Surrogate-model predictions

Compound; Theory; Remark; Result
cubic YMg(110)/hexagonal AuSn(10-11); ML-predicted r²SCAN+rVV10; -; work of interfacial separation 2.38 J/m2
orthorhombic CoB(210)/cubic YSe(100); ML-predicted r²SCAN+rVV10; -; work of interfacial separation 2.42 J/m2
cubic FeCo(110)/cubic AlP(100); ML-predicted r²SCAN+rVV10; this method failed a lab check: work of separation; work of interfacial separation 2.52 J/m2
cubic Cu3Au(100)/tetragonal TiH2(112); ML-predicted r²SCAN+rVV10; -; work of interfacial separation 2.32 J/m2
Pm-3m VIr3(111) on Pa-3 PdSb2(111); ML-predicted r²SCAN+rVV10; -; work of interfacial separation 2.92 J/m2
tetragonal PdHg(101)/tetragonal CuMnAs(001); ML-predicted r²SCAN+rVV10; -; work of interfacial separation 2.63 J/m2
Pm-3m ErMg(110) on P63/mmc WS2(0001); ML-predicted r²SCAN+rVV10; this method failed a lab check: work of separation; work of interfacial separation 1.33 J/m2
ZrSi2-type HfGe2(010)/tetragonal Cu2ZnGeSe4(101); ML-predicted r²SCAN+rVV10; this method failed a lab check: work of separation; work of interfacial separation 1.87 J/m2
Im-3m Na(110) on R32 Ni3Se2(10-11); ML-predicted r²SCAN+rVV10; -; work of interfacial separation 1.12 J/m2
Be(0001) on LaInO3(001) (orthorhombic perovskite structure); ML-predicted r²SCAN+rVV10; this method failed a lab check: a work of adhesion's change between two substrates; work of separation (WoS) 1.75 J/m2
c-BN(110)/cubic Sc4C3(110); ML-predicted r²SCAN+rVV10; -; work of interfacial separation 2.15 J/m2
tetragonal Ti5Se4(100)/D022 NbGa3(001); ML-predicted r²SCAN+rVV10; -; work of interfacial separation 1.17 J/m2
orthorhombic Ag3Sn(100)/cubic Fe4N(111); ML-predicted r²SCAN+rVV10; -; work of interfacial separation 2.86 J/m2
tetragonal Mo3B2(110)/tetragonal MgH2(100); ML-predicted r²SCAN+rVV10; this method failed a lab check: work of separation; work of interfacial separation 2.67 J/m2
tetragonal Ti2N(210)/orthorhombic Ta5B6(010); ML-predicted r²SCAN+rVV10; -; work of interfacial separation 4.8 J/m2
P63/mmc Ti3AlC2(0001) on Fd-3m HfW2(111); ML-predicted r²SCAN+rVV10; -; work of interfacial separation 5.63 J/m2